# ML estimates for known or invented materials

Calculations on the (13$\bar{1}$) Ca$_{2}$NdBiO$_{6}$ surface [No. 12] (from the bulk band edges) with ML-hybrid DFT (HSE06) (remark: 4f levels left out) yield an electron affinity of 3.23 eV. Calculations on the (011) HgIn$_{2}$Te$_{3}$Se surface [No. 1] (from the bulk band edges) with ML-hybrid DFT (HSE06) yield an electron affinity of 4.54 eV. With ML-r²SCAN+rVV10, we obtain for the (10$\bar{1}$3) MgCl$_{2}$ surface [No. 164] (from the bulk band edges) an electron affinity of 2.19 eV. With ML-DFT (r2SCAN), we obtain for the (001) Eu$_{3}$Ga$_{13}$O$_{24}$ surface [No. 5] (from the bulk band edges) an electron affinity of 5.83 eV. With ML-r²SCAN+rVV10, we obtain for the (010) C$_{2}$H$_{6}$ZnO$_{6}$ surface [No. 14] (from the bulk band edges) an electron affinity of 1.72 eV. With ML-DFT (r2SCAN), we obtain for the (110) surface of Ga3InAs4 [P-43m] (from the bulk band edges) an electron affinity of 4.42 eV. With ML-DFT (r2SCAN), we obtain for the (101) RaAgTeF surface [No. 129] (from the bulk band edges) an electron affinity of 1.92 eV. With ML-hybrid DFT (HSE06), we obtain for the (201) SrS$_{2}$ surface [No. 62] (from the bulk band edges) an electron affinity of 2.50 eV. With ML-hybrid DFT (HSE06), we obtain for the (100) surface of LiSbP2O7 [P21] (from the bulk band edges) an electron affinity of 2.13 eV. With ML-hybrid DFT (HSE06), we obtain for the (110) Ra$_{2}$SiS$_{4}$ surface [No. 62] (from the bulk band edges) an electron affinity of 1.89 eV. Calculations on the (0001) surface of Li2Cr2O7 [P-3] (from the bulk band edges) with ML-DFT (r2SCAN) yield an electron affinity of 5.52 eV. With ML-hybrid DFT (HSE06), we obtain for the (101) Y$_{2}$Sc$_{2}$In$_{2}$Se$_{9}$ surface [No. 4] (from the bulk band edges) an electron affinity of 4.16 eV. With ML-hybrid DFT (HSE06), we obtain for the (010) SnNbO$_{3}$F surface [No. 33] (from the bulk band edges) an electron affinity of 3.51 eV. Calculations on the (100) NaInW$_{2}$O$_{8}$ surface [No. 13] (from the bulk band edges) with ML-DFT (r2SCAN) yield an electron affinity of 2.51 eV. With ML-hybrid DFT (HSE06), we obtain for the (010) Na$_{2}$CuP$_{4}$O$_{12}$ surface [No. 9] (from the bulk band edges) an electron affinity of 5.07 eV. Calculations on the (01$\bar{1}$) MgMnSiO$_{5}$ surface [No. 2] (from the bulk band edges) with ML-r²SCAN+U yield an electron affinity of 5.69 eV. Calculations on the (101) RbCsS surface [No. 129] (from the bulk band edges) with ML-r²SCAN+rVV10 yield an electron affinity of 0.28 eV. With ML-r²SCAN+U, we obtain for the (510) Ni$_{3}$MnO$_{2}$(BO$_{3}$)$_{2}$ surface [No. 12] (from the bulk band edges) an electron affinity of 5.46 eV. With ML-hybrid DFT (HSE06), we obtain for the (100) Nd$_{3}$In$_{5}$Te$_{12}$ surface [No. 11] (from the bulk band edges) (remark: 4f levels left out) an electron affinity of 4.42 eV. Calculations on the (110) CaSe surface [No. 225] (from the bulk band edges) with ML-r²SCAN+rVV10 yield an electron affinity of 2.49 eV. Calculations on the (0001) surface of NaYS2 [R-3m] (from the bulk band edges) with ML-DFT (r2SCAN) yield an electron affinity of 0.87 eV. With ML-r²SCAN+U, we obtain for the (112) MnAl$_{2}$TeO$_{8}$ surface [No. 65] (from the bulk band edges) an electron affinity of 6.07 eV. Calculations on the (21$\bar{1}$) Y$_{3}$VO$_{5}$(OH)$_{3}$ surface [No. 11] (from the bulk band edges) with ML-r²SCAN+U yield an electron affinity of 2.28 eV. Calculations on the (001) C$_{6}$H$_{12}$N$_{2}$O$_{7}$P$_{2}$ surface [No. 2] (from the bulk band edges) with ML-r²SCAN+rVV10 yield an electron affinity of 2.45 eV.